# Values estimated by a neural network (not calculations)

We ran ML-r2SCAN+rVV10 on amorphous Nb₂₇.₃B₁.₇O₇₀.₉ (remark: a learned potential made the glass) and found that its formation energy is -2.81 eV/atom.

We ran ML-r2SCAN+rVV10 on amorphous W70P30 oxide (remark: a learned potential made the glass) and found that its formation energy is -2.21 eV/atom.

We ran ML-r2SCAN+rVV10 on amorphous ZrSiH (atomic ratio Zr:Si:H = 18:75:7, density 2.479 g/cm³) (remark: a learned potential made the glass) and found that its formation energy is 0.02 eV/atom.

We ran ML-r2SCAN+rVV10 on amorphous Al43Si34Y23 oxide (remark: a learned potential made the glass) and found that its formation energy is -3.28 eV/atom.

We ran ML-DFT-r2SCAN on amorphous Y72Fe28 (remark: a learned potential made the glass) and found that its formation energy is 0.19 eV/atom.

We ran ML-DFT-r2SCAN on amorphous ZrMoSi (atomic ratio Zr:Mo:Si = 48:37:15) (remark: a learned potential made the glass) and found that its formation energy is -0.12 eV/atom.

When amorphous B72Hf14Ti10Co4 oxide is calculated with ML-r2SCAN+rVV10 (remark: a learned potential made the glass), the formation energy is -2.79 eV/atom.

When amorphous Si–La–B–O–N (16.4 at.% Si, 13.4 at.% La, 7.5 at.% B, 59.5 at.% O and 3.1 at.% N) is calculated with ML-r2SCAN+rVV10 (remark: a learned potential made the glass), the formation energy is -3.12 eV/atom.